Surrogate-model predictions

Compound	Functional	Remark	Ideal work of separation [J/m²]
GeTe(100) (Fm-3m) with a Sr3Ti2O7(001) (I4/mmm) overlayer	ML-r2SCAN+rVV10	-	0.7
AlN(0001)A (P6_3mc) with a Cs2GeF6(111) (Fm-3m) overlayer	ML-r2SCAN+rVV10	-	1.1
LaCuOS(001) (P4/nmm) with an Al2O3(100) (C2/m) overlayer	ML-r2SCAN+rVV10	-	0.8
Y2Si2O7(111)–Cu(111) interface	ML-r2SCAN+rVV10	this method failed a lab check: a work of adhesion's change between two substrates	0.8
Mg4Nb2O9(0001) (P-3c1) with a Ni3B(010) (Pnma) overlayer	ML-r2SCAN+rVV10	this method failed a lab check: work of separation	2.1
CdTe(110) (F-43m) with a BN(110) (F-43m) overlayer	ML-r2SCAN+rVV10	-	0.3
RuAl2(001) (Fddd) with an AlAs(111)B (F-43m) overlayer	ML-r2SCAN+rVV10	-	1.9
FeNi3(110) (Pm-3m) with a Nb5Se4(110) (I4/m) overlayer	ML-r2SCAN+rVV10	-	2.6
P42/nmc Nb4O5(101) on R-3m KErS2(0001)	ML-r2SCAN+rVV10	this method failed a lab check: work of separation	0.9
AgInS2(110) (I-42d) with a PtCoO2(01-12) (R-3m) overlayer	ML-r2SCAN+rVV10	this method failed a lab check: work of separation	0.9
Li2Se(110) (Fm-3m) with a Th(100) (Fm-3m) overlayer	ML-r2SCAN+rVV10	this method failed a lab check: work of separation	0.8
InPO4(010) (Cmcm) with a Ru5Si3(010) (Pbam) overlayer	ML-r2SCAN+rVV10	this method failed a lab check: work of separation	1.2
BiO2(100) (C2/c) with a CuCl(110) (F-43m) overlayer	ML-r2SCAN+rVV10	-	0.3
Pm-3m FeCo(110) on P63/mmc La(0001)	ML-r2SCAN+rVV10	-	3.2
YH2(111) (Fm-3m) with a PdCoO2(0001) (R-3m) overlayer	ML-r2SCAN+rVV10	-	4.8
Si(111) (Fd-3m) with an In(110) (I4/mmm) overlayer	ML-r2SCAN+rVV10	this method failed a lab check: work of separation	1.9
MoTe2(0001) (P6_3/mmc) with a Pt(100) (Fm-3m) overlayer	ML-r2SCAN+rVV10	this method failed a lab check: work of separation	1.7
Pmmn Ag3Sn(021) on P63/mmc AgAlO2(11-20)	ML-r2SCAN+rVV10	this method failed a lab check: work of separation	1
ZnPtF6(01-12) (R-3) with a Co(111) (Fm-3m) overlayer	ML-r2SCAN+rVV10	this method failed a lab check: work of separation	0.9
WSi2(101) (I4/mmm) with a LaCuO3(11-20) (R-3c) overlayer	ML-r2SCAN+rVV10	-	3.6
MoO3(100)–NiAl(110) interface	ML-r2SCAN+rVV10	this method failed a lab check: a work of adhesion's change between two substrates	1.3
BeAl2O4(100)–CuPd(110) interface	ML-r2SCAN+rVV10	this method failed a lab check: a work of adhesion's change between two substrates	1.6
K3AuO(110) (Pm-3m) with a TaP(001) (I4_1md) overlayer	ML-r2SCAN+rVV10	this method failed a lab check: work of separation	1.7
La4Ti3O12(01-12) (R-3) with a CoSi(111) (P2_13) overlayer	ML-r2SCAN+rVV10	this method failed a lab check: work of separation	1.4